A fitted model's guesses for real and hypothetical materials (not first-principles results):

hexagonal BN(0001)/cubic Si(100); ML-r²SCAN+rVV10 (remark: this method failed a lab check); W_sep: 0.30 J/m^2
trigonal NiTe₂(0001)/tetragonal SrZnF₄(112); ML-r²SCAN+rVV10 (remark: this method failed a lab check); W_sep: 0.31 J/m^2
monoclinic Ba₂TiO₄(101̄)/tetragonal PbTiO₃(100), fit 2; ML-r²SCAN+rVV10 (remark: this method failed a lab check); W_sep: 1.52 J/m^2
tetragonal Cu₂ZnGeS₄(001)/cubic AlP(100); ML-r²SCAN+rVV10 (remark: this method failed a lab check); W_sep: 1.76 J/m^2